Estimated by a model fitted to DFT

cubic SrN2O6 (100) on top of cubic HgF2 (100) / surrogate r²SCAN+rVV10 / work of separation 0.72 J/m²
cubic Pt (100) on top of hexagonal Hf3Al3C5 (0001) / surrogate r²SCAN+rVV10 / work of separation 5.11 J/m²
I-4 Zr3Te(100) on I-42d ZnSiAs2(100) / surrogate r²SCAN+rVV10 (remark: this method failed a lab check: work of separation) / work of separation 2.54 J/m²
cubic TbHg (110) on top of rhombohedral LaAlO3 (11-20) / surrogate r²SCAN+rVV10 (remark: this method failed a lab check: work of separation) / work of separation 1.94 J/m²
cubic FeNi3 (111) on top of cubic CoSi2 (111) / surrogate r²SCAN+rVV10 / work of separation 4 J/m²
cubic Li2Se (110) on top of cubic Lu2Sn2O7 (110) / surrogate r²SCAN+rVV10 / work of separation 0.75 J/m²
P63/mmc Dy(10-10) on R-3m RbLaO2(10-14) / surrogate r²SCAN+rVV10 (remark: this method failed a lab check: work of separation) / work of separation 0.96 J/m²
cubic Pd3Sn (100) on top of hexagonal Er (10-10) / surrogate r²SCAN+rVV10 / work of separation 4.14 J/m²
cubic LuPd (110) on top of rhombohedral B (01-12) / surrogate r²SCAN+rVV10 (remark: this method failed a lab check: work of separation) / work of separation 3.7 J/m²
cubic RbF (100) on top of trigonal CuScS2 (11-20) / surrogate r²SCAN+rVV10 / work of separation 0.81 J/m²
Pnma HfSi(210) on Pnma NiSi(011) / surrogate r²SCAN+rVV10 / work of separation 2.91 J/m²
I41/amd Mo2N(101) on R3m KNO3(11-20) / surrogate r²SCAN+rVV10 (remark: this method failed a lab check: work of separation) / work of separation 1.25 J/m²
cubic Ir3Ge7 (110) on top of cubic TiCoSb (110) / surrogate r²SCAN+rVV10 (remark: this method failed a lab check: work of separation) / work of separation 3.01 J/m²
hexagonal Ti2AlN (0001) on top of orthorhombic K2PtS2 (001) / surrogate r²SCAN+rVV10 (remark: this method failed a lab check: work of separation) / work of separation 0.49 J/m²
tetragonal LaSF (001) on top of trigonal BaZnO2 (01-12) / surrogate r²SCAN+rVV10 / work of separation 0.93 J/m²
Fd-3m Bi2Ru2O7(111) on P21/c NdPO4(001) / surrogate r²SCAN+rVV10 (remark: this method failed a lab check: work of separation) / work of separation 1.14 J/m²